Output of a DFT surrogate for known or invented materials

| compound | symmetry | functional | remark | maximum zone-center phonon frequency (no LO-TO splitting) [cm-1] |
|---|---|---|---|---|
| NaAc(SO<sub>4</sub>)<sub>2</sub> | P-1 | ML-r²SCAN | without LO-TO splitting | 1208 |
| C<sub>9</sub>H<sub>6</sub>OS | Pc | ML-r2SCANh | without LO-TO splitting | 3184 |
| PbIn<sub>2</sub>S<sub>4</sub> | Cmcm | ML-r2SCAN+rVV10 | without LO-TO splitting | 325 |
| wurtz-stannite Li<sub>2</sub>CdGeO<sub>4</sub> | - | ML-r²SCAN | without LO-TO splitting | 755 |